the (20-1) RhAu5 surface in C2/m, #12 was studied in ML-DFT-r2SCAN, where its surface energy γ equals 1.1 J/m^2.